{"compound": "BaSi2PO4", "space_group": "P-62c", "method": "ML-r²SCAN", "effective mass (holes) [mₑ]": 2.2}
{"compound": "yttrium aluminum germanide (Y2AlGe2)", "space_group": "#127", "system": "(301) facet", "method": "ML-r²SCAN+rVV10", "vacuum work function [eV]": 3.8}
{"compound": "Tc2Bi4O13", "space_group": "P-1", "method": "ML-HSE", "predicted electronic band gap [eV]": 2.5}
{"compound": "yttrium manganese iron carbide (Y2MnFeC)", "space_group": "#123", "system": "(001) facet", "method": "ML-r²SCAN", "specific surface energy [J/m2]": 1.6}
{"compound": "zinc manganese oxide (Zn2Mn3O8)", "space_group": "#212", "method": "ML-r²SCAN+U", "predicted electronic band gap [eV]": 2.2}
{"compound": "CaBe6CN6", "space_group": "R3m", "method": "ML-HSEsol", "high-frequency dielectric constant": 4.2}
{"compound": "a-Si15.8La14.3Sr8.5O61.5", "method": "ML-HSE", "remark": "a learned potential made the glass", "predicted E_g including tail states [eV]": 5.4}
{"compound": "cubic GaP(111)B with a tetragonal BaHfN2(001) overlayer, coincidence cell 3", "method": "ML-r²SCAN+rVV10", "remark": "this method failed a lab check", "work of interfacial separation [J/m2]": 1.5}